cubic GaPdS (space group P213, no. 198)
functional: ML-r2SCAN
vibrational free energy at 50 K: 33.1 meV/atom

cubic Al3GaMn12Nb2Zr6 (space group F-43m, no. 216)
functional: ML-r2SCAN
ratio of bulk to shear moduli (K/G): 1.42

rhombohedral BCaIN2Sr (space group R3m, no. 160)
functional: ML-r2SCAN
average LO phonon energy: 36.3 meV

tetragonal Au3InMg4 (space group P4/mmm, no. 123)
functional: ML-r2SCAN
lightness in the CIE L*a*b* color space: 95.2

Nb8SiSn2Te2C4S2 (space group P4mm)
functional: ML-r2SCAN
reflectivity at the dip: 42.8 %

Al3In3Ag6Te4Se2S6 (space group P21), S vacancy
functional: ML-r2SCAN with HSE06 band edges
remark: further charges may be stable
charge-state transition level (0/−) under the CBM: 0.17 eV

monoclinic CoEr3Ge3 (space group C2/m, no. 12)
functional: ML-r2SCAN
remark: 4f moments left out
d(log moment)/d(log volume): 1.60

tetragonal CaIn6Pd2 (space group P4/mmm, no. 123)
functional: ML-r2SCAN
−Re(ε)/Im(ε) at a wavelength of 633 nm: 1.05

orthorhombic AlRh2Zn (space group Pmma, no. 51)
functional: ML-r2SCAN
ratio of bulk to shear moduli (K/G): 2.00

orthorhombic Cu4MgPt2Y (space group Amm2, no. 38)
functional: ML-r2SCAN
r.m.s. Fermi speed: 6.01 ×10⁵ m/s

MnZrO4 (space group Pmn21)
functional: ML-r2SCAN
maximum magnetic moment on an individual atom: 2.44 Bohr magnetons

tetragonal FPtS (space group P41212, no. 92), temperature: 300 K
functional: ML-r2SCAN+U
lattice thermal conductivity of a polycrystal with 100 nm grains: 4.02 W m⁻¹ K⁻¹

monoclinic Al2BaSe2Te4 (space group P21, no. 4)
functional: ML-r2SCAN
r2SCAN band gap without spin-orbit coupling: 1.42 eV

orthorhombic CuPd2Sr3 (space group Pnma, no. 62)
functional: ML-r2SCAN
cohesion energy: 3.34 eV atom⁻¹

triclinic BaCa2CuF8 (space group P-1, no. 2)
functional: ML-r2SCAN shifted to the HSE06 gap
refractive index n (λ → ∞): 1.460

trigonal Cl6LaNaSr (space group P3, no. 143)
functional: ML-HSE06
predicted minimum direct band gap: 6.32 eV

CoAl(110) in contact with Sn-terminated Zr2SnC(0001)
functional: ML-r2SCAN+rVV10
remark: this method failed a lab check
θ_c: 88 degrees

triclinic C3H10N10S (space group P-1, no. 2)
functional: ML-r2SCAN+rVV10 shifted to the HSE06 gap
predicted offset of the absorption onset above the band gap: 0.061 eV

triclinic K2O6UW (space group P1, no. 1)
functional: ML-r2SCAN+U
average volume per atom: 14.7 Å3/atom

tetragonal Pd2PrPt2 (space group P4/nmm, no. 129)
functional: ML-r2SCAN
electronic DOS at the Fermi energy: 0.674 per eV per atom

cubic F10FrY3(111) slab (space group Fm-3m, no. 225)
functional: ML-r2SCAN
predicted forbidden gap width at the crystal surface: 7.17 eV

rhombohedral CoGa2O6Re (space group R3, no. 146)
functional: ML-r2SCAN+U
S-wave velocity V_S: 3.00 km/s

trigonal GaHg (space group P-3m1, no. 164)
functional: ML-r2SCAN+rVV10
Young's modulus (Y): 27.5 GPa

orthorhombic BaMgPPd (space group Pmn21, no. 31)
functional: ML-r2SCAN
theoretical density: 5.07 g/cm3